orthorhombic BaMgTe<sub>2</sub> (barium magnesium telluride) (space group Fdd2)
functional: ML-hybrid DFT (HSE06)
estimated band gap: 2.61 eV